Estimated by a model fitted to DFT

Formula, Case, Theory, Charge-conserving binding energy for C_Hf(-1) + Nb_Hf(0) → C_Hf–Nb_Hf(-1) [eV]
polar orthorhombic HfO2, nearest-neighbour pair of Nb on the Hf sublattice and C substituting for Hf, ML-predicted HSE06, 0.81